# Approximate values from a learned model for real and hypothetical materials (not first-principles results)

La3YSe6 (R-3) by ML-r²SCAN+rVV10 (remark: without LO-TO splitting) => highest optical phonon frequency at Γ 211 cm⁻¹